Machine-learning estimates, not calculations

compound & theory & remark & separation work [J m-2] \\
\hline
AlTi$_{4}$N$_{3}$(0001) (P6$_{3}$/mmc) on an YAlO$_{3}$(001) (Pnma) substrate & surrogate r2SCAN+rVV10 & this method failed a lab check: work of separation & 2.37 \\
SrTl(110) (Pm-3m) on a BaTiO$_{3}$(100) (P4mm) substrate & surrogate r2SCAN+rVV10 & this method failed a lab check: work of separation & 1.71 \\
ThRh$_{3}$(100) (Pm-3m) on a Pt$_{2}$Si(112) (I4/mmm) substrate & surrogate r2SCAN+rVV10 & - & 3.79 \\
TaN(10-11) (P-6m2) on a ZrGeTe$_{4}$(010) (Cmc2$_{1}$) substrate & surrogate r2SCAN+rVV10 & this method failed a lab check: work of separation & 2.19 \\
P6/mmm HfB2(10-11) on Fm-3m VN(100) & surrogate r2SCAN+rVV10 & - & 2.91 \\
BaZrN$_{2}$(001) (P4/nmm) on a Ba$_{2}$NF(10-14) (R-3m) substrate & surrogate r2SCAN+rVV10 & - & 1.03 \\
Rh$_{2}$P(100) (Fm-3m) on a Cu$_{2}$WS$_{4}$(001) (I-42m) substrate & surrogate r2SCAN+rVV10 & this method failed a lab check: work of separation & 2.04 \\
P63/mmc Os(0001) on P63/mcm Nb5N6(0001) & surrogate r2SCAN+rVV10 & - & 2.74 \\
Ni$_{3}$P(110) (I-4) on a K$_{2}$O(110) (Fm-3m) substrate & surrogate r2SCAN+rVV10 & this method failed a lab check: work of separation & 1.03 \\
TiN(100) (Fm-3m) on a MnPd(101) (P4/mmm) substrate & surrogate r2SCAN+rVV10 & - & 1.83 \\
Ga(100) (Cmce) on a ZrN(100) (Fm-3m) substrate & surrogate r2SCAN+rVV10 & - & 1.63 \\
Cr(100) (Im-3m) on a VNi$_{3}$(101) (I4/mmm) substrate & surrogate r2SCAN+rVV10 & - & 4.45 \\